Q: What does ML-r2SCAN+rVV10 give for C8H32Be2N2O24 (#2)?
A: The energy of cohesion is 4.29 eV atom⁻¹.